Machine-learning estimates, not calculations

compound  symmetry  case  theory  result
diamond cubic Si  Fd-3m  Ga on Si's site next to Zr on Si's site  ML-HSE06  binding energy (positive if they attract) (Ga_Si(-1) + Zr_Si(0) + h⁺ → Ga_Si–Zr_Si(0)) 0.47 eV
α-quartz SiO2  P3221  Y on Si's site next to interstitial C  ML-predicted HSE06  binding energy (positive if they attract) (Y_Si(-1) + C_i(0) → Y_Si–C_i(-1)) 0.95 eV
4H-SiC  P6_3mc  chlorine atom occupying a carbon lattice site adjacent to a chlorine atom occupying a carbon lattice site (ClC–ClC)  ML-HSE06  binding energy (positive if they attract) (Cl_C(-1) + Cl_C(-1) → Cl_C–Cl_C(-2)) 0.63 eV
hexagonal GaN  -  chromium interstitial adjacent to a tungsten atom occupying a gallium lattice site (Cr(i)–W(Ga))  ML-predicted HSE06  binding energy (positive if they attract) (Fermi level at mid-gap) -0.03 eV
theta-Al2O3  C2/m  C on O's site next to interstitial Fe  ML-predicted HSE06  binding energy (positive if they attract) (C_O(-1) + Fe_i(0) → C_O–Fe_i(-1)) 1.44 eV
rutile SnO2  P42/mnm  interstitial Cu next to interstitial Mn  estimated HSE06  binding energy (positive if they attract) (Cu_i(+1) + Mn_i(0) → Cu_i–Mn_i(+1)) 0.61 eV
C  Fd-3m  interstitial Cl next to interstitial H  ML-HSE06  binding energy (positive if they attract) (between neutral defects) 2.97 eV
monoclinic HfO2  -  nitrogen interstitial adjacent to the lithium interstitial (N(i)–Li(i))  ML-predicted HSE06  binding energy (positive if they attract) (Fermi level at mid-gap) 0.64 eV
rutile TiO2  P4_2/mnm  phosphorus atom occupying a titanium lattice site adjacent to a lanthanum atom occupying a titanium lattice site (PTi–LaTi)  ML-predicted HSE06  binding energy (positive if they attract) (La_Ti(0) + P_Ti(+1) → La_Ti–P_Ti(+1)) 0.46 eV